* LuZr3C3N (P-6m2), (10-10) surface: an ML model of the study of adsorption in HSE06 (starting from r2SCAN+rVV10's structures) HSE06 adsorption energy of H -1.17 eV
* Ag7Cu2GaSe7 (1 1 0) (Pmma): ML-RPBE E_ad of C using RPBE 4.14 eV
* Co5TaV2 (1 0 0) (I4/mmm): ML-DFT-r2SCAN meta-GGA (r2SCAN) adsorption energy for *F -2.05 eV
* Na6Ni7O16S (1 1 5) (P-1): ML-DFT-r2SCAN ΔE_ads(H2O) at the r²SCAN level -0.96 eV
* ErMg5Pt (Cmcm), (021) surface: an ML model of the study of adsorption in HSE06+D4 (starting from r2SCAN's structures) ΔE_ads(CO) at the HSE06-D4 level -1.33 eV
* BeHfO3 (01-12) (R3c): an ML model of the study of adsorption in HSE06+D4 (starting from r2SCAN's structures) ΔE_ads(OH) at the HSE06-D4 level 1.14 eV
* GeRh2SrZn (0 0 1) (I4mm): ML-DFT-r2SCAN meta-GGA (r2SCAN) adsorption energy for *O -0.61 eV
* Al3Mn2Sn (01-13) (P-3m1): ML-RPBE E_ad of O using RPBE -1.14 eV
* Ag6Pt6Sr (0 1 0) (Immm): an ML model of the study of adsorption in HSE06 (starting from r2SCAN's structures) HSE06 adsorption energy of H -0.80 eV
* Au4Nb5 (1 1 0) (I4/m): an ML model of the study of adsorption in HSE06+D4 (starting from r2SCAN's structures) adsorption energy ΔE_H calculated with HSE06+D4 -0.60 eV
* AuBi3 (Pm-3m), (111) surface: ML-RPBE OH adsorption energy (RPBE) 0.55 eV
* MgAuZn (Cmcm), (041) surface: ML-RPBE E_ad of H using RPBE 0.18 eV
* HfO6Zr4 (0 1 0) (Cmcm): ML-BEEF-vdW, on RPBE's structures CO adsorption energy (BEEF-vdW) -1.65 eV
* Sb3AsTe3 (R3m), (10-11) surface: ML-RPBE E_ad of N using RPBE 1.79 eV
* S4Ta3 (10-10) (P63/m): ML-RPBE E_ad of S using RPBE -2.50 eV
* ordered AgSn0.5Si0.5Te2 (1 1 1) (Fmm2): ML-RPBE E_ad of O using RPBE 0.29 eV